Machine-learning estimates, not calculations

diamond (carbon), Be_C–Li_i center by ML-estimated DFT-HSE06 -> association energy (Be_C′ + Li_i^{•} -> (Be_C-Li_i)^{×}, positive = bound) 2.87 eV
A-lanthanum oxide, Na_La–H_i center by surrogate DFT-HSE06 -> association energy (neutral defects, positive = bound) 4.3 eV
theta-alumina (C2/m), P_O–Be_i center by ML-estimated DFT-HSE06 -> association energy (n-type limit, EF = Ec, positive = bound) 0.52 eV
BN (F-43m), Ru migration by the interstitial mechanism, zinc-blende, charge +1 by estimated DFT-r2SCAN -> migration barrier 1.59 eV
monoclinic InGaZnO4 (IGZO) (P2/m), Hf_In–Y_In center, chemically ordered alloy by ML-DFT-HSE06 -> association energy (p-type limit, EF = Ev, positive = bound) 0.12 eV
diamond-cubic germanium (Fd-3m), Co diffusing interstitially, neutral charge state by surrogate DFT-r2SCAN -> migration barrier 0.15 eV
β-gallium oxide (C2/m), Ta diffusing interstitially, 1+ charge state by surrogate DFT-r2SCAN -> migration barrier 1.26 eV
rhombohedral lanthanum aluminate, Ga_Al–H_i center by surrogate DFT-HSE06 (remark: shallow levels aren't counted) -> E(+/2+) - E_VBM 0 eV
monoclinic ZrO2 (P21/c), Zn on Zr's site next to interstitial Cu by ML-DFT-HSE06 -> association energy (Zn_Zr′′ + Cu_i′ -> (Zn_Zr-Cu_i)′′′, positive = bound) 0.35 eV
silicon-I, Pd_Si–S_Si center by surrogate DFT-HSE06 -> association energy (neutral defects, positive = bound) 1.77 eV
zinc-blende gallium phosphide, V_P–Cl_i center by ML-estimated DFT-HSE06 -> association energy (neutral defects, positive = bound) 2.43 eV
ferroelectric orthorhombic hafnium oxide, Sc_Hf–Te_O center by estimated DFT-HSE06 -> association energy (Sc_Hf′ + Te_O^{••} -> (Sc_Hf-Te_O)^{•}, positive = bound) 1.01 eV
wurtzite zinc oxide (P63mc), I diffusing interstitially, 3+ charge state by ML-predicted DFT-r2SCAN -> migration barrier 0.98 eV
c-indium oxide, S_O–W_In center by estimated DFT-HSE06 -> association energy (S_O^{••} + W_In^{•••} -> (S_O-W_In)^{•••••}, positive = bound) -1.6 eV
cubic CaF2 (calcium fluoride) (Fm-3m), P_Ca–F_i center by ML-DFT-HSE06 -> association energy (P_Ca^{•••} + F_i′ -> (P_Ca-F_i)^{••}, positive = bound) 2.34 eV
wurtzite beryllium oxide, C_O–V_O center by estimated DFT-HSE06 (remark: shallow levels aren't counted) -> E(5+/6+) - E_VBM 0.11 eV